Estimated by a model fitted to DFT

| compound | method | remark | work of separation W_sep [J m⁻²] |
|---|---|---|---|
| cubic Nb3Ge(100)/orthorhombic Ni2Si(001) junction | ML-predicted r²SCAN+rVV10 | - | 4.42 |
| Rh(111) on LiYF4(101) (scheelite structure) | ML-predicted r²SCAN+rVV10 | this method failed a lab check: a work of adhesion's change between two substrates | 0.61 |
| Be(0001) coating on LaPO4(010) (monazite structure) | ML-predicted r²SCAN+rVV10 | this method failed a lab check: a work of adhesion's change between two substrates | 0.51 |
| P21/m TaSe3(001) on P6/mmm NbAu2(10-10) | ML-predicted r²SCAN+rVV10 | - | 2.34 |
| cubic NbN(100)/trigonal Ge2Sb2Te5(0001) junction | ML-predicted r²SCAN+rVV10 | this method failed a lab check: work of separation | 0.82 |
| cubic YAg(111)/cubic BaF2(110) junction | ML-predicted r²SCAN+rVV10 | this method failed a lab check: work of separation | 1.15 |
| orthorhombic HfGeTe4(010)/rhombohedral KTbS2(0001) junction | ML-predicted r²SCAN+rVV10 | - | 0.23 |
| tetragonal PdHg(101)/tetragonal SrCu2O2(101) junction | ML-predicted r²SCAN+rVV10 | this method failed a lab check: work of separation | 1.02 |